SiPd2Ag [P4/mmm] by ML-r2SCAN -> least unscreened plasma energy over polarisations 5.7 eV
intermetallic Ca2PtSn [P4mm] by ML-r2SCAN -> least unscreened plasma energy over polarisations 2.5 eV